glassy Te₀.₇₃Ta₀.₂₇O₂.₁₃₅
functional: ML-r2SCAN meta-GGA
remark: a learned potential made the glass
estimated E_gap (incl. tail states): 2.6 eV

WTaAlO₇ in No. 52
functional: ML-r2SCAN+rVV10
average electron effective mass: 1.3 m_e

InPrBa₂Se₅ in No. 36
functional: ML-HSE06 hybrid DFT
remark: 4f levels left out
estimated energy gap: 1.9 eV

1L-GeSe on a Pd(110) electrode
functional: ML-r2SCAN+rVV10 with HSE06 band edges
remark: this method failed a lab check
Ec − EF at the interface: 1.0 eV